Compound & Space group & Method & Predicted bandgap [eV] \\
\hline
HKLaSb & P4/nmm & ML-HSE06 hybrid DFT & 0.90 \\
K$_{2}$O$_{8}$P$_{2}$Zr & P$\bar{3}$ & ML-HSE06 hybrid DFT & 6.38 \\